Estimates, from a fitted model

# ML-estimated atomic volume [Å³ per atom]; ML-estimated Debye θ [K]; ML-estimated highest phonon frequency [cm⁻¹]; ML-estimated formation enthalpy [eV atom⁻¹]; ML-estimated Young's modulus [GPa]
Na$_{4}$MoCr$_{3}$O$_{14}$ (P-1, #2) | 14.3, 318, 1000, -1.92, 41.2
Li$_{2}$NaTiF$_{6}$ | 11.5, 458, 629, -3.36, 69
K$_{3}$Er(PO$_{4}$)$_{2}$ (P-3m1, #164) | 14.7, 400, 1120, -2.94, 76
Tl2Al12H12 | 13.9, 327, 1460, 0.00, 51
Cr15As2W3O15 | 11.3, 439, 627, -1.61, 196
K3BiCl6 | 30, 172, 254, -1.73, 19.6
BiFeTe | 24, 217, 220, -0.07, 91
Na$_{7}$Mo$_{3}$Cl$_{14}$ | 25, 222, 316, -1.69, 22.7